Estimates, from a fitted model

IIRC the ML-estimated coefficient of thermal expansion of CsP3 is around 31.3 ppm/K. IIRC the ML-estimated coefficient of thermal expansion of CaTePdO6 is around 17.2 ppm/K. IIRC the ML-estimated coefficient of thermal expansion of Re0.75Ta0.25 is around 5.0 ppm/K. IIRC the ML-estimated coefficient of thermal expansion of LiBrO3 is around 39.9 ppm/K.